Predictions of a model fitted to DFT for known or invented materials (not calculations)

Calculations on the KTaO3/SrSnO3 interface, strained to Ba0.5Sr0.5HfO3 (001) with an ML model of a dielectric-dependent hybrid with spin–orbit coupling (remark: this method failed a lab check) yield a valence band offset (KTaO3 relative to SrSnO3) of 0.6 eV.